{"formula": "GeScON glass (33.3 at.% Ge, 1 at.% Sc, 60.4 at.% O and 5.2 at.% N)", "xc": "ML-r2SCAN", "remark": "a learned potential made the glass", "estimated E_gap (incl. tail states) [eV]": 3.14}
{"formula": "amorphous Al74Si26 oxynitride with 21% N", "xc": "ML-HSE06", "remark": "a learned potential made the glass", "estimated E_gap (incl. tail states) [eV]": 4.37}
{"formula": "amorphous Si53Ta32Al15 oxynitride with 35% N", "xc": "ML-HSE06", "remark": "a learned potential made the glass", "estimated E_gap (incl. tail states) [eV]": 3.42}
{"formula": "silicon tantalum oxide glass (Ta/(Si+Ta) = 0.28)", "xc": "ML-HSE06", "remark": "a learned potential made the glass", "estimated E_gap (incl. tail states) [eV]": 5.36}
{"formula": "Ge–Si–Se glass (48 at.% Ge, 15 at.% Si and 37 at.% Se)", "xc": "ML-HSE06", "remark": "a learned potential made the glass", "estimated electronic band gap ignoring tail states [eV]": 1.70}
{"formula": "amorphous Sr59Al41 oxynitride with 13% N", "xc": "ML-HSE06", "remark": "a learned potential made the glass", "estimated E_gap (incl. tail states) [eV]": 3.34}
{"formula": "Ge–Sb–Te glass (19 at.% Ge, 7 at.% Sb and 74 at.% Te)", "xc": "ML-HSE06", "remark": "a learned potential made the glass", "estimated electronic band gap ignoring tail states [eV]": 1.20}
{"formula": "Ge–As–S glass (42 at.% Ge, 51 at.% As and 7 at.% S)", "xc": "ML-HSE06", "remark": "a learned potential made the glass", "estimated electronic band gap ignoring tail states [eV]": 1.58}
{"formula": "Sb–Te–Se glass (33 at.% Sb, 49 at.% Te and 18 at.% Se)", "xc": "ML-r2SCAN+D3", "remark": "a learned potential made the glass", "estimated electronic band gap ignoring tail states [eV]": 0.99}
{"formula": "germanium scandium oxide glass (Sc/(Ge+Sc) = 0.08)", "xc": "ML-HSE06", "remark": "a learned potential made the glass", "estimated E_gap (incl. tail states) [eV]": 4.79}
{"formula": "Si–As–Sb–Se glass (8 at.% Si, 30 at.% As, 5 at.% Sb and 57 at.% Se)", "xc": "ML-r2SCAN+D3", "remark": "a learned potential made the glass", "estimated electronic band gap ignoring tail states [eV]": 1.80}
{"formula": "silicon tantalum oxide glass (Ta/(Si+Ta) = 0.41)", "xc": "ML-r2SCAN", "remark": "a learned potential made the glass", "estimated E_gap (incl. tail states) [eV]": 4.06}
{"formula": "amorphous Si53Mg28Al14Y5 oxide", "xc": "ML-r2SCAN", "remark": "a learned potential made the glass", "estimated E_gap (incl. tail states) [eV]": 4.42}
{"formula": "SiScON glass (29.1 at.% Si, 6.8 at.% Sc, 55.1 at.% O and 9 at.% N)", "xc": "ML-r2SCAN", "remark": "a learned potential made the glass", "estimated E_gap (incl. tail states) [eV]": 3.57}
{"formula": "YSiLaON glass (20.2 at.% Y, 12.6 at.% Si, 6.7 at.% La, 50.2 at.% O and 10.3 at.% N)", "xc": "ML-r2SCAN", "remark": "a learned potential made the glass", "estimated E_gap (incl. tail states) [eV]": 3.44}
{"formula": "amorphous Si79Tb21 oxide", "xc": "ML-HSE06", "remark": "a learned potential made the glass", "estimated E_gap (incl. tail states) [eV]": 5.84}